# Learned estimates of DFT results (not simulated directly)

ML-r2SCAN+rVV10 with HSE06 band edges run on CuAu(101) coating on NaTaO₃(001) (orthorhombic perovskite type) finished: n-type Schottky barrier = 0.45 eV
ML-r2SCAN+rVV10 with HSE06 band edges run on Sn(100) coating on LaPO₄(010) (monazite type) finished: n-type Schottky barrier = 3.54 eV
ML-r2SCAN+rVV10 with HSE06 band edges run on Bi(0001) coating on Y₂O₃(110) (bixbyite type) finished: n-type Schottky barrier = 3.09 eV
ML-r2SCAN+rVV10 with HSE06 band edges run on Pt₃Sn(111) coating on La₂SiO₅(100) (X1 oxyorthosilicate type) finished: n-type Schottky barrier = 3.40 eV
ML-r2SCAN+rVV10 with HSE06 band edges run on Pd(001) coating on SrO(001) (rock salt type) finished: n-type Schottky barrier = 2.67 eV
ML-r2SCAN+rVV10 with HSE06 band edges run on Os(0001) on SnO2(110) (rutile structure) finished: n-type Schottky barrier = 0.09 eV
ML-r2SCAN+rVV10 with HSE06 band edges run on Mo(110) coating on BP(110) (zinc blende type) finished: n-type Schottky barrier = 1.27 eV
ML-r2SCAN+rVV10 with HSE06 band edges run on Ga(010) on CdF2(110) (fluorite structure) finished: n-type Schottky barrier = 0.24 eV